# Properties predicted by machine learning (not first-principles results)

We ran ML-r2SCAN meta-GGA on La7Lu7TaZnIr28 [F-43m] and found that its estimated band gap Eg is 0.00 eV.